{"formula": "amorphous CaZrO3 on Si", "xc": "ML-r2SCAN with hybrid band edges", "remark": "a learned potential made the glass; this method failed a lab check", "conduction-band offset (CaZrO3 minus Si) [eV]": 1.52}
{"formula": "amorphous SnSiO3 on GaAs", "xc": "ML-r2SCAN with hybrid band edges", "remark": "a learned potential made the glass; this method failed a lab check", "conduction-band offset (SnSiO3 minus GaAs) [eV]": 1.00}
{"formula": "amorphous GaO1.09N0.27/GaN interface", "xc": "ML-r2SCAN with hybrid band edges", "remark": "a learned potential made the glass; this method failed a lab check", "conduction-band offset (Ga1O1.09N0.27 minus GaN) [eV]": 0.17}
{"formula": "amorphous BaMgO2/4H-SiC interface", "xc": "ML-r2SCAN with hybrid band edges", "remark": "a learned potential made the glass; this method failed a lab check", "conduction-band offset (BaMgO2 minus 4H-SiC) [eV]": -0.02}
{"formula": "amorphous Ta0.6Sc0.4O2.1/4H-SiC interface", "xc": "ML-r2SCAN with hybrid band edges", "remark": "a learned potential made the glass; this method failed a lab check", "conduction-band offset (Ta0.6Sc0.4O2.1 minus 4H-SiC) [eV]": 0.42}
{"formula": "amorphous Ta0.8Y0.2O1.97N0.22 on monolayer WSe2", "xc": "ML-r2SCAN with hybrid band edges", "remark": "a learned potential made the glass; this method failed a lab check", "conduction-band offset (Ta0.8Y0.2O1.97N0.22 minus WSe2) [eV]": 0.49}
{"formula": "amorphous Si0.9Al0.1O1.95 on Ga2AsP", "xc": "ML-r2SCAN with hybrid band edges", "remark": "a learned potential made the glass; this method failed a lab check", "conduction-band offset (Si0.9Al0.1O1.95 minus Ga2AsP) [eV]": 3.50}
{"formula": "amorphous SiZrO4/1L-MoTe2 interface", "xc": "ML-r2SCAN with hybrid band edges", "remark": "a learned potential made the glass; this method failed a lab check", "conduction-band offset (SiZrO4 minus MoTe2) [eV]": 1.58}
{"formula": "amorphous HoNbO4/Ge7Sn interface", "xc": "ML-r2SCAN with hybrid band edges", "remark": "a learned potential made the glass; this method failed a lab check; 4f levels left out", "conduction-band offset (HoNbO4 minus Ge7Sn) [eV]": 2.12}
{"formula": "amorphous Nd0.8Sc0.2O1.5 on 4H-SiC", "xc": "ML-r2SCAN with hybrid band edges", "remark": "a learned potential made the glass; this method failed a lab check; 4f levels left out", "conduction-band offset (Nd0.8Sc0.2O1.5 minus 4H-SiC) [eV]": -0.07}
{"formula": "amorphous Zr0.8Ga0.2O1.9/1L-WS2 interface", "xc": "ML-r2SCAN with hybrid band edges", "remark": "a learned potential made the glass; this method failed a lab check", "conduction-band offset (Zr0.8Ga0.2O1.9 minus WS2) [eV]": 1.40}
{"formula": "amorphous Zr0.9Er0.1O1.95 on monolayer WSe2", "xc": "ML-r2SCAN with hybrid band edges", "remark": "a learned potential made the glass; this method failed a lab check; 4f levels left out", "conduction-band offset (Zr0.9Er0.1O1.95 minus WSe2) [eV]": 1.22}
{"formula": "amorphous Al0.8Ca0.2O1.4/4H-SiC interface", "xc": "ML-r2SCAN with hybrid band edges", "remark": "a learned potential made the glass; this method failed a lab check", "conduction-band offset (Al0.8Ca0.2O1.4 minus 4H-SiC) [eV]": 0.87}
{"formula": "amorphous Tb0.8Si0.2O1.6/InGaSb2 interface", "xc": "ML-r2SCAN with hybrid band edges", "remark": "a learned potential made the glass; this method failed a lab check; 4f levels left out", "conduction-band offset (Tb0.8Si0.2O1.6 minus InGaSb2) [eV]": 3.07}
{"formula": "amorphous Tb0.9Sr0.1O1.45/GaN interface", "xc": "ML-r2SCAN with hybrid band edges", "remark": "a learned potential made the glass; this method failed a lab check; 4f levels left out", "conduction-band offset (Tb0.9Sr0.1O1.45 minus GaN) [eV]": 1.32}
{"formula": "amorphous Hf0.8Si0.2O1.22N0.52/GaP interface", "xc": "ML-r2SCAN with hybrid band edges", "remark": "a learned potential made the glass; this method failed a lab check", "conduction-band offset (Hf0.8Si0.2O1.22N0.52 minus GaP) [eV]": 1.17}
{"formula": "amorphous Mg0.8Zr0.2O1.2/4H-SiC interface", "xc": "ML-r2SCAN with hybrid band edges", "remark": "a learned potential made the glass; this method failed a lab check", "conduction-band offset (Mg0.8Zr0.2O1.2 minus 4H-SiC) [eV]": 0.21}
{"formula": "amorphous Zr0.6Lu0.4O1.54N0.17/4H-SiC interface", "xc": "ML-r2SCAN with hybrid band edges", "remark": "a learned potential made the glass; this method failed a lab check", "conduction-band offset (Zr0.6Lu0.4O1.54N0.17 minus 4H-SiC) [eV]": 0.15}
{"formula": "amorphous Sc1O1.29N0.14 on InP", "xc": "ML-r2SCAN with hybrid band edges", "remark": "a learned potential made the glass; this method failed a lab check", "conduction-band offset (Sc1O1.29N0.14 minus InP) [eV]": 2.38}
{"formula": "amorphous In0.8Al0.2O1.5/4H-SiC interface", "xc": "ML-r2SCAN with hybrid band edges", "remark": "a learned potential made the glass; this method failed a lab check", "conduction-band offset (In0.8Al0.2O1.5 minus 4H-SiC) [eV]": -1.85}
{"formula": "amorphous Si0.6Nb0.4O2.2 on 4H-SiC", "xc": "ML-r2SCAN with hybrid band edges", "remark": "a learned potential made the glass; this method failed a lab check", "conduction-band offset (Si0.6Nb0.4O2.2 minus 4H-SiC) [eV]": 0.69}
{"formula": "amorphous BLaO3/GaSb interface", "xc": "ML-r2SCAN with hybrid band edges", "remark": "a learned potential made the glass; this method failed a lab check", "conduction-band offset (BLaO3 minus GaSb) [eV]": 2.95}
{"formula": "amorphous Ta0.7La0.3O2.2 on 4H-SiC", "xc": "ML-r2SCAN with hybrid band edges", "remark": "a learned potential made the glass; this method failed a lab check", "conduction-band offset (Ta0.7La0.3O2.2 minus 4H-SiC) [eV]": 0.39}
{"formula": "amorphous Al0.7Y0.3O1.5/Ge interface", "xc": "ML-r2SCAN with hybrid band edges", "remark": "a learned potential made the glass; this method failed a lab check", "conduction-band offset (Al0.7Y0.3O1.5 minus Ge) [eV]": 2.80}
{"formula": "amorphous Ca0.9Al0.1O1.05/Ge interface", "xc": "ML-r2SCAN with hybrid band edges", "remark": "a learned potential made the glass; this method failed a lab check", "conduction-band offset (Ca0.9Al0.1O1.05 minus Ge) [eV]": 2.23}
{"formula": "amorphous AlO1.09N0.27/GaSb interface", "xc": "ML-r2SCAN with hybrid band edges", "remark": "a learned potential made the glass; this method failed a lab check", "conduction-band offset (Al1O1.09N0.27 minus GaSb) [eV]": 2.05}
{"formula": "amorphous Zr0.8Al0.2O1.9/Ga2AsP interface", "xc": "ML-r2SCAN with hybrid band edges", "remark": "a learned potential made the glass; this method failed a lab check", "conduction-band offset (Zr0.8Al0.2O1.9 minus Ga2AsP) [eV]": 1.28}
{"formula": "amorphous Al2Hf2O7/1L-MoTe2 interface", "xc": "ML-r2SCAN with hybrid band edges", "remark": "a learned potential made the glass; this method failed a lab check", "conduction-band offset (Al2Hf2O7 minus MoTe2) [eV]": 1.77}
{"formula": "amorphous Sn0.9Al0.1O1.95/Si interface", "xc": "ML-r2SCAN with hybrid band edges", "remark": "a learned potential made the glass; this method failed a lab check", "conduction-band offset (Sn0.9Al0.1O1.95 minus Si) [eV]": -1.33}
{"formula": "amorphous Si0.9Mg0.1O1.9/InSb interface", "xc": "ML-r2SCAN with hybrid band edges", "remark": "a learned potential made the glass; this method failed a lab check", "conduction-band offset (Si0.9Mg0.1O1.9 minus InSb) [eV]": 4.70}
{"formula": "amorphous AlScO3/InGaP2 interface", "xc": "ML-r2SCAN with hybrid band edges", "remark": "a learned potential made the glass; this method failed a lab check", "conduction-band offset (AlScO3 minus InGaP2) [eV]": 2.22}
{"formula": "amorphous Zr0.8Si0.2O2 on SiGe", "xc": "ML-r2SCAN with hybrid band edges", "remark": "a learned potential made the glass; this method failed a lab check", "conduction-band offset (Zr0.8Si0.2O2 minus SiGe) [eV]": 1.75}